CdInPSe (space group R3m), V_P by ML-HSE06 (remark: further charges may be stable) -> ε(0/+1) − Ev 1.1 eV
Zn3(PO4)2 (space group P21/c), O vacancy by ML-DD-RSH-CAM (remark: further charges may be stable) -> ε(0/+1) − Ev 4.1 eV
Be2GeSiAs4 (space group I-4), Cr on Si's site by ML-HSE06 (remark: further charges may be stable) -> ε(0/+1) − Ev 0.0 eV
BaCu2O2 (space group I41/amd), Se on Ba's site by ML-HSE06 (remark: further charges may be stable) -> ε(0/+1) − Ev 0.4 eV
PbO (space group P4/nmm), Tm on Pb's site by ML-r2SCAN+rVV10 with HSE06 band edges (remark: further charges may be stable; 4f levels left out) -> ε(0/+1) − Ev 1.9 eV
GaAlSb2 (space group R3m), interstitial Sb by ML-r2SCAN with HSE06 band edges (remark: further charges may be stable) -> ε(0/+1) − Ev 0.4 eV
C4H15NO12Si5 (space group P21), Cl on O's site by ML-r2SCAN with HSE06 band edges (remark: further charges may be stable) -> ε(0/+1) − Ev 4.4 eV
Hf3N4 (space group I-43d), Fe_Hf by ML-r2SCAN with HSE06 band edges (remark: further charges may be stable) -> ε(0/+1) − Ev 0.1 eV
GeAsSe (space group Pnna), Cl on Se's site by ML-DD-RSH-CAM (remark: further charges may be stable) -> ε(0/+1) − Ev 1.7 eV
Be2SnSiAs4 (space group I-4), Ca on Sn's site by ML-r2SCAN with HSE06 band edges (remark: further charges may be stable) -> ε(0/+1) − Ev 0.0 eV
K2AgSb (space group Cmcm), Sr_Ag by ML-HSE06 (remark: further charges may be stable) -> ε(0/+1) − Ev 1.5 eV
BaSr3Hf14O32 (space group P1), interstitial Hf by ML-HSE06 (remark: further charges may be stable) -> ε(0/+1) − Ev 4.9 eV
Dy2TeS2 (space group Immm), V_Te by ML-r2SCAN with HSE06 band edges (remark: further charges may be stable; 4f levels left out) -> ε(0/+1) − Ev 2.1 eV
Sr2TeSO8 (space group P21), O_i by ML-HSE06 (remark: further charges may be stable) -> ε(0/+1) − Ev 1.3 eV
Sr3Sn2 (space group P43212), La_Sr by ML-DD-RSH-CAM (remark: further charges may be stable) -> ε(0/+1) − Ev 0.7 eV
LaCuSe2 (space group P21/c), F_Se by ML-r2SCAN with HSE06 band edges (remark: further charges may be stable) -> ε(0/+1) − Ev 1.7 eV
La4Sn3O12 (space group C2), Al_Sn by ML-DD-RSH-CAM (remark: further charges may be stable) -> ε(0/+1) − Ev 1.9 eV
K8SrGd2Sb2Se5 (space group Pnna), Se_K by ML-r2SCAN+rVV10 with HSE06 band edges (remark: further charges may be stable) -> ε(0/+1) − Ev 0.4 eV
Ga(NH3)2Cl3 (space group C2/m), N_Ga by ML-HSE06 (remark: further charges may be stable) -> ε(0/+1) − Ev 1.5 eV
Al4V2CdTe9 (space group P1), Al_V by ML-HSE06 (remark: further charges may be stable) -> ε(0/+1) − Ev 0.2 eV
CuZn2AlSe4 (space group I-42m), Al_Zn by ML-r2SCAN with HSE06 band edges (remark: further charges may be stable) -> ε(0/+1) − Ev 2.2 eV
AgIn3P2Se2 (space group P-4m2), O on P's site by ML-HSE06 (remark: further charges may be stable) -> ε(0/+1) − Ev 0.9 eV
RbTa3O6(SeO3)2 (space group P-3m1), Ba_Rb by ML-r2SCAN with HSE06 band edges (remark: further charges may be stable) -> ε(0/+1) − Ev 4.1 eV
6H-perovskite Ba3MgSb2O9, N_O by ML-DD-RSH-CAM (remark: further charges may be stable) -> ε(0/+1) − Ev 1.8 eV